Calculated results with some random noise added

| Crystal | Space group | Case | Method | Remark | Result |
|---|---|---|---|---|---|
| alpha-Al2O3 | R-3c | C on O's site next to Ti on Al's site | approximate HSE | C_O–Ti_Al(-3) has rearranged away from the named sites | (2-/3-) level relative to the valence band maximum 7.48 eV |
| HfO2 | Pca2_1 | C at the O position (C_O) | approximate HSE | - | (2+/+) level relative to the valence band maximum 3.11 eV |